Surrogate-model predictions

Crystal, Functional, Remark, Work of separation [J/m²]
Pm-3m YMg(100) on Pm-3m YPt3(100), ML-predicted r2SCAN+rVV10, -, 4.72
LuRh2(100) [Fd-3m] grown on LaCuO3(01-12) [R-3c], ML-predicted r2SCAN+rVV10, -, 5.62
TmIn3(100) [Pm-3m] grown on PbTe(100) [Fm-3m], ML-predicted r2SCAN+rVV10, this method failed a lab check: work of separation, 1.26
MoO2(001) [P4_2/mnm] grown on ZnGeAs2(100) [I-42d], ML-predicted r2SCAN+rVV10, this method failed a lab check: work of separation, 0.89
Mg(0001) on PtCoO2(11−20) (delafossite structure), ML-predicted r2SCAN+rVV10, "this method has passed no lab check, and failed one on pairs that react", 2.76
Ag2ZnSnS4(103) [I-42m] grown on CuInSe2(101) [I-42d], ML-predicted r2SCAN+rVV10, -, 0.68
CaO(100) [Fm-3m] grown on Rb2PtC2(10-10) [P-3m1], ML-predicted r2SCAN+rVV10, -, 0.21
NbN(10-12) [P-6m2] grown on ThO2(111) [Fm-3m], ML-predicted r2SCAN+rVV10, this method failed a lab check: work of separation, 2.04
TiAl(001) [P4/mmm] grown on TmAu(100) [Pm-3m], ML-predicted r2SCAN+rVV10, -, 3.49
Hf(0001)/fluorite-type CeO2(110) interface, ML-predicted r2SCAN+rVV10, this method failed a lab check: a work of adhesion's change between two substrates, 3.29
MgWO4(110) [P2/c] grown on TeO2(100) [P4_12_12], ML-predicted r2SCAN+rVV10, -, 0.98
SrCu2O2(100) [I4_1/amd] grown on MoS2(0001) [R3m], ML-predicted r2SCAN+rVV10, -, 0.72
TiS3(001) [P2_1/m] grown on InOF(100) [Fddd], ML-predicted r2SCAN+rVV10, -, 0.34
Sc5Si3(10-10) [P6_3/mcm] grown on Pd20Te7(01-12) [R-3], ML-predicted r2SCAN+rVV10, -, 3.45
Pm-3m TiRu(100) on I-42m V3S(100), ML-predicted r2SCAN+rVV10, -, 4.47
P-3m1 Ni2In3(0001) on Pm-3m Ni3Ge(111), ML-predicted r2SCAN+rVV10, -, 2.45
LuMg(111) [Pm-3m] grown on InSb(110) [F-43m], ML-predicted r2SCAN+rVV10, this method failed a lab check: work of separation, 2.31
HfN(100) [Fm-3m] grown on SiO2(10-10) [P3_221], ML-predicted r2SCAN+rVV10, this method failed a lab check: work of separation, 2.84
Fm-3m ZrO2(111) on P63/mmc LiO(0001), ML-predicted r2SCAN+rVV10, -, 0.72
CuZn(110) on HfO2(101) (tetragonal zirconia structure), ML-predicted r2SCAN+rVV10, this method failed a lab check: a work of adhesion's change between two substrates, 0.73
Fe3O4(100) [Fd-3m] grown on PtGe2(110) [Pnnm], ML-predicted r2SCAN+rVV10, -, 1.13
Ti(0001) [P6_3/mmc] grown on NbPd3(001) [I4/mmm], ML-predicted r2SCAN+rVV10, -, 5.11
TmAu(110) [Pm-3m] grown on PdTe(10-10) [P6_3/mmc], ML-predicted r2SCAN+rVV10, -, 2.04
SnO2(110) [P4_2/mnm] grown on BeP2(11-1) [C2/c], ML-predicted r2SCAN+rVV10, -, 1.53
VNi3(001) [I4/mmm] grown on MoSe2(0001) [P6_3/mmc], ML-predicted r2SCAN+rVV10, this method failed a lab check: work of separation, 1.45
AlGaAs2(112) [P-4m2] [zincblende (110)] grown on SrSnO3(001) [Pnma], ML-predicted r2SCAN+rVV10, -, 1.74
MgPd(111) [Pm-3m] grown on V3Si(111) [Pm-3n], ML-predicted r2SCAN+rVV10, -, 3.57
LaZn(110) [Pm-3m] grown on ScNiBi(110) [F-43m], ML-predicted r2SCAN+rVV10, this method failed a lab check: work of separation, 1.97
Cu(100) [Fm-3m] grown on PtAl(111) [P2_13], ML-predicted r2SCAN+rVV10, -, 3.24
F-43m CdTe(110) on Pm-3m RbCaF3(110), ML-predicted r2SCAN+rVV10, -, 0.64
TiSb2(110) [I4/mcm] grown on Ag2SO4(111) [Fddd], ML-predicted r2SCAN+rVV10, this method failed a lab check: work of separation, 1.31
I-42d CuInTe2(110) on F-43m NbRuSb(110), ML-predicted r2SCAN+rVV10, -, 1.98